Surrogate-model predictions

formula	space group	system	method	remark	result
α-quartz GeO2	P3_121, #152	complex of a P-for-Ge substitution and an As-for-O substitution	ML-predicted HSE06	-	E_bind (isolated defects minus complex) for (As_O-P_Ge)^4+ from As_O^3+ + P_Ge^+ -1.15 eV
HfZrO4	Pc, #7	complex of an O interstitial and an I-for-O substitution, an ordered alloy	estimated HSE06	-	E_bind (isolated defects minus complex) for (I_O-O_i)^+ from I_O^+ + O_i^0 0.72 eV
bixbyite Sc2O3	-	complex of a W-for-Sc substitution and a Sn-for-Sc substitution	ML-predicted HSE06	shallow levels aren't counted	charge-state transition level (3-/2-) referenced to the VBM 5.63 eV
sapphire (Al2O3)	-	complex of an In-for-Al substitution and a B-for-Al substitution	estimated HSE06	shallow levels aren't counted	charge-state transition level (+/2+) referenced to the VBM 0.32 eV
β-Si3N4	-	interstitial Cr diffusion, q = +3	ML-estimated HSE06	-	migration barrier 0.61 eV
4H-SiC	P63mc	N on C's site next to O on Si's site	ML-predicted HSE06	shallow levels aren't counted	charge-state transition level (+/2+) referenced to the VBM 0.38 eV
2H-AlN	-	complex of a Ti-for-Al substitution and a K-for-Al substitution	ML-estimated HSE06	-	E_bind (isolated defects minus complex) for (K_Al-Ti_Al)^2+ from K_Al^+ + Ti_Al^+ 0.13 eV
zinc-blende GaAs	F-43m, #216	complex of a Sc-for-Ga substitution and a Ca-for-Ga substitution	surrogate HSE06	-	E_bind (isolated defects minus complex) for EF = Ev + Eg/2 -0.03 eV